Surrogate-model predictions

ML-estimated r²SCAN+rVV10 run on film of Hf(10-11) (P63/mmc) on Mg2PN3(100) (Cmc21) (remark: this method failed a lab check: work of separation) finished: work of separation = 1.9 J/m²
ML-estimated r²SCAN+rVV10 run on MgSiN2(100)–Zr(0001) interface (remark: this method failed its lab check) finished: work of separation = 2.7 J/m²
ML-estimated r²SCAN+rVV10 run on film of NiB(110) (Cmcm) on Ni3S2(10-11) (R32) finished: work of separation = 2.6 J/m²
ML-estimated r²SCAN+rVV10 run on film of SrHg(100) (Pm-3m) on ThRh3(110) (Pm-3m) finished: work of separation = 3 J/m²
ML-estimated r²SCAN+rVV10 run on film of SrS(100) (Fm-3m) on NaO(10-10) (P-62m) finished: work of separation = 0.9 J/m²
ML-estimated r²SCAN+rVV10 run on film of Y2BiO2(001) (I4/mmm) on Zr5Te4(110) (I4/m) finished: work of separation = 1.4 J/m²
ML-estimated r²SCAN+rVV10 run on film of Au(111) (Fm-3m) on ScB2(0001) (P6/mmm) finished: work of separation = 3.5 J/m²
ML-estimated r²SCAN+rVV10 run on Pnma SrRuO3(100) on P-3m1 Ta2C(01-11) finished: work of separation = 3.7 J/m²